Estimates for ideal, clean interfaces

1. Fm-3m Ag(100) on Fm-3m LaH2(111): ML-predicted r²SCAN+rVV10 ideal work of separation (W_sep) 1.5 J m-2
2. Pt(110) deposited on HoTe(100): ML-predicted r²SCAN+rVV10 ideal work of separation (W_sep) 3.2 J m-2
3. Hf3Si2(100) deposited on Nb3Te4(10-10): ML-predicted r²SCAN+rVV10 ideal work of separation (W_sep) 2.4 J m-2
4. Cu(100) deposited on NbGe2(0001): ML-predicted r²SCAN+rVV10 ideal work of separation (W_sep) 3.2 J m-2
5. V(100) deposited on ZnSnF6(11-20): ML-predicted r²SCAN+rVV10 (remark: this method failed a lab check: work of separation) ideal work of separation (W_sep) 2.7 J m-2
6. tetragonal MoO2(101) deposited on Pd3B(001): ML-predicted r²SCAN+rVV10 ideal work of separation (W_sep) 2.1 J m-2
7. Ru(0001) deposited on WSi2(101): ML-predicted r²SCAN+rVV10 ideal work of separation (W_sep) 4.7 J m-2
8. ThNi2(10-11) deposited on AlN(10-10): ML-predicted r²SCAN+rVV10 (remark: this method failed a lab check: work of separation) ideal work of separation (W_sep) 2.8 J m-2
9. TiRu(111) deposited on SrCaSn(001): ML-predicted r²SCAN+rVV10 (remark: this method failed a lab check: work of separation) ideal work of separation (W_sep) 2.2 J m-2
10. GaAs(110) deposited on InF3(01-12): ML-predicted r²SCAN+rVV10 ideal work of separation (W_sep) 0.8 J m-2
11. ZnF2(101) deposited on perovskite CaSnO3(010): ML-predicted r²SCAN+rVV10 ideal work of separation (W_sep) 1 J m-2
12. ZrB2(0001) deposited on Dy(10-11): ML-predicted r²SCAN+rVV10 ideal work of separation (W_sep) 4.3 J m-2
13. LaTe(100) deposited on LaOBr(001): ML-predicted r²SCAN+rVV10 (remark: this method failed a lab check: work of separation) ideal work of separation (W_sep) 0.4 J m-2
14. HoRh(111) deposited on Zr2Ni(110): ML-predicted r²SCAN+rVV10 ideal work of separation (W_sep) 4 J m-2
15. CoSi2(111) deposited on Pm(0001): ML-predicted r²SCAN+rVV10 ideal work of separation (W_sep) 4 J m-2
16. Immm Nb3B4(001) on Pm-3m MgAg(111): ML-predicted r²SCAN+rVV10 ideal work of separation (W_sep) 2.8 J m-2
17. Ta2Ni(101) deposited on TiSi2(111) (Fddd): ML-predicted r²SCAN+rVV10 ideal work of separation (W_sep) 5.4 J m-2
18. Pm-3m Ti3AlC(111) on P-3m1 SrMg2As2(0001): ML-predicted r²SCAN+rVV10 (remark: this method failed a lab check: work of separation) ideal work of separation (W_sep) 1.5 J m-2
19. Ba2Nb5O9(001) deposited on Nb(100): ML-predicted r²SCAN+rVV10 ideal work of separation (W_sep) 2.4 J m-2
20. Ag(110) deposited on Zr5Te6(10-11): ML-predicted r²SCAN+rVV10 ideal work of separation (W_sep) 1.1 J m-2
21. P63/mmc Hf(10-11) on Fm-3m Al(111): ML-predicted r²SCAN+rVV10 ideal work of separation (W_sep) 3.1 J m-2
22. Fm-3m Co2MnSi(110) on P-3m1 Cs2PtC2(10-10): ML-predicted r²SCAN+rVV10 (remark: this method failed a lab check: work of separation) ideal work of separation (W_sep) 0.6 J m-2
23. PtS(101) deposited on OsSi(100): ML-predicted r²SCAN+rVV10 ideal work of separation (W_sep) 2.3 J m-2
24. Nb3Sn(110) deposited on B6P(10-11): ML-predicted r²SCAN+rVV10 (remark: this method failed a lab check: work of separation) ideal work of separation (W_sep) 5.7 J m-2
25. I4/mcm Fe2B(001) on Fm-3m Co2MnAl(100): ML-predicted r²SCAN+rVV10 ideal work of separation (W_sep) 4.8 J m-2
26. TiH2(101) deposited on LaBr3(11-20): ML-predicted r²SCAN+rVV10 (remark: this method failed a lab check: work of separation) ideal work of separation (W_sep) 0.3 J m-2
27. Fm-3m Rh(110) on Fm-3m BaO(100): ML-predicted r²SCAN+rVV10 (remark: this method failed a lab check: work of separation) ideal work of separation (W_sep) 1.8 J m-2
28. C2/m Nb6C5(110) on P4/mmm MnGa(001): ML-predicted r²SCAN+rVV10 ideal work of separation (W_sep) 3.9 J m-2
29. interface between Pt3Sn(111) and YB-terminated aluminium diboride-type YB2(11−21): ML-predicted r²SCAN+rVV10 (remark: this method has passed no lab check, and failed one on pairs that react) separation work 3.3 J m-2
30. Ar(111) deposited on WS2(0001): ML-predicted r²SCAN+rVV10 ideal work of separation (W_sep) 0.1 J m-2
31. R-3c Ga2O3(01-12) on C2/c Ta2O5(110): ML-predicted r²SCAN+rVV10 ideal work of separation (W_sep) 1.2 J m-2
32. P-31m Ta2N(10-10) on Fm-3m Ag(111): ML-predicted r²SCAN+rVV10 ideal work of separation (W_sep) 2.6 J m-2